These notes report only estimates from a machine-learned model of what the named methods would give, not calculations or measurements. Some random noise has been added.

System: In_{B}–Si_{N} in BN (F-43m); functional: surrogate HSE; binding energy of the complex (neutral pair from neutral constituents, > 0 is attractive): about 1.07 eV.
What does surrogate HSE give for the pairing energy (energy released on pairing) for neutral defects of In substituting for Sn paired with Ag substituting for Sn in α-tin(II) oxide (P4/nmm)? 0.0 eV.
The predicted E_bind for neutral pair from neutral constituents (energy released on pairing) for the Te_O–Li_i complex in bixbyite In2O3, using surrogate HSE, is about -0.6 eV.
What does surrogate HSE give for the association energy for neutral defects (energy cost of separating the pair) of a Cᵢ-As(P) pair in zinc-blende GaP? 0.2 eV.
Result for an Al_Ga-Se_As pair in CuAu-I ordered InGaAs2 (ordered alloy phase), surrogate HSE level, binding energy (neutral pair from neutral constituents, isolated defects minus complex): 0.6 eV.
For Li on Si's site next to W on Si's site in ZrSiO4 (I41/amd), the surrogate HSE pair binding energy for neutral pair from neutral constituents (> 0 is attractive) is 3.9 eV.
The predicted binding energy Eb (neutral pair from neutral constituents, positive = bound) for bromine at the oxygen position next to the palladium interstitial in o-hafnium(IV) oxide (Pca21, #29), using surrogate HSE, is about 0.7 eV.
